Surrogate-model predictions

[ML-r2SCAN+rVV10] P63/mcm Mn5Ge3(10-10) on Pnma Sr3SiO(100) (remark: this method failed a lab check: work of separation): work of separation = 1.31 J/m²
[ML-r2SCAN+rVV10] KAlF₄ (001) (P4/mbm) with a Cu (100) (Fm-3m) overlayer (remark: this method failed a lab check: work of separation): work of separation = 0.18 J/m²
[ML-r2SCAN+rVV10] Sn (110) (I4₁/amd) with a NbGa₃ (001) (I4/mmm) overlayer: work of separation = 1.87 J/m²
[ML-r2SCAN+rVV10] I4/mmm WSi2(110) on P63/mcm Hf5Al3N(0001): work of separation = 3.84 J/m²
[ML-r2SCAN+rVV10] NbP (001) (I4₁md) with a TiAl₃ (112) (I4/mmm) overlayer: work of separation = 4.05 J/m²
[ML-r2SCAN+rVV10] Fm-3m ZrN(100) on Cmc21 MoP2(010): work of separation = 1.84 J/m²
[ML-r2SCAN+rVV10] Th₃Sb₄ (110) (I-43d) with a CoPt (100) (P4/mmm) overlayer (remark: this method failed a lab check: work of separation): work of separation = 3.2 J/m²
[ML-r2SCAN+rVV10] Fe(110) on ZrSi2(001) (C49 structure) (remark: this method has passed no lab check, and failed one on pairs that react): work of separation = 3.66 J/m²
[ML-r2SCAN+rVV10] BaTiF₆ (10-10) (R-3m) with a Ba₃GeO (010) (Pnma) overlayer: work of separation = 0.9 J/m²
[ML-r2SCAN+rVV10] Ti₂AlN (0001) (P6₃/mmc) with an In (001) (I4/mmm) overlayer: work of separation = 3.03 J/m²
[ML-r2SCAN+rVV10] Pt(001) on LiYF4(112) (scheelite structure) (remark: this method failed a lab check: a work of adhesion's change between two substrates): work of separation = 0.51 J/m²
[ML-r2SCAN+rVV10] Ag₂BaSnS₄ (010) (I222) with a KYS₂ (0001) (R-3m) overlayer: work of separation = 0.27 J/m²
[ML-r2SCAN+rVV10] SrHCl (001) (P4/nmm) with a LaOS (111) (Cmce) overlayer: work of separation = 0.33 J/m²
[ML-r2SCAN+rVV10] KCuO₂ (110) (Cmcm) with a Pd₇Se₄ (110) (P2₁2₁2) overlayer (remark: this method failed a lab check: work of separation): work of separation = 0.88 J/m²
[ML-r2SCAN+rVV10] Lu (10-10) (P6₃/mmc) with a SrHg (100) (Pm-3m) overlayer: work of separation = 2.05 J/m²
[ML-r2SCAN+rVV10] Ta₂B (101) (I4/mcm) with a LaRh (001) (Cmcm) overlayer: work of separation = 3.45 J/m²
[ML-r2SCAN+rVV10] Zr₃GeO₈ (101) (I-42m) with a ZnSnSb₂ (101) (I-42d) overlayer: work of separation = 0.96 J/m²
[ML-r2SCAN+rVV10] Pm-3m ZrIr3(100) on Pm-3m TlCl(110) (remark: this method failed a lab check: work of separation): work of separation = 1.31 J/m²
[ML-r2SCAN+rVV10] Fm-3m LiF(100) on C2/m Ca3V2O8(100): work of separation = 0.54 J/m²
[ML-r2SCAN+rVV10] Fm-3m HoTe(100) on P63/mmc WS2(0001) (remark: this method failed a lab check: work of separation): work of separation = 0.57 J/m²
[ML-r2SCAN+rVV10] P63/mcm Zr5Si3(10-10) on Pnma SrSnO3(001) (remark: this method failed a lab check: work of separation): work of separation = 3.62 J/m²
[ML-r2SCAN+rVV10] Pm-3m ScRh3(111) on P6/mmm ThIr5(0001): work of separation = 5.06 J/m²
[ML-r2SCAN+rVV10] MgNb₂O₆ (010) (Pbcn) with a MgAl₂O₄ (110) (Fd-3m) overlayer: work of separation = 1.17 J/m²
[ML-r2SCAN+rVV10] I41/amd MoB(001) on Im-3m Cr(100): work of separation = 4.17 J/m²